# ML estimates for real and hypothetical materials (not simulated directly)

According to ML-r2SCAN+rVV10 with HSE06 band edges, P4/nmm LaOCl(001) on R3m Sb2TeSe2(0001) has a band offset VBM(LaOCl) − VBM(Sb2TeSe2) of -2.93 eV. According to ML-r2SCAN+rVV10, CsK7Sc16As7PSe16 [#164] has a compression modulus of 53 GPa.